Estimates, from a fitted model

Columns: ML-estimated cell parameter a [Å]; ML-estimated formation enthalpy [eV/atom]
tetragonal As4 Cd1 Ga2 Si1 (I-42m), 5.71 -0.30
I-42m Rb2S4SrZr, 7.2 -1.86
rhombohedral sodium nickel phosphate (R-3), 5.94 -2.22
rhombohedral TaSe1.4Te0.6 (R3m), 3.46 -0.78
rhombohedral K1 Te2 Tm1 (R-3m), 4.45 -1.55
hexagonal Hf12 P7 Yb2 (P-6), 8.8 -1.14
tetragonal Br2 Ca3 O5 Tm2 (I4/mmm), 4.02 -3.39
cubic praseodymium titanate (Fd-3m), 9.7 -3.62
tetragonal Co2 Sn1 Tb2 (P4/mbm), 6.8 -0.44
tetragonal Mg0.3Fe0.7Sb2O4F0.31 (P42/mbc), 9.2 -1.67
tetragonal In3 Rh1 Y1 (I4mm), 6.5 -0.62
Fm-3m Au0.99Si0.01, 5.58 0.02
P-6 Ti2Mn3Cu9P7, 9.4 -0.47
cubic C6 K2 Li1 Mn1 O6 (Fm-3m), 8.9 -1.20
cubic Ga0.9Sn0.1Pd (P213), 6.8 -0.63
P63/mmc Pd0.9TeAs0.1, 5.68 -0.38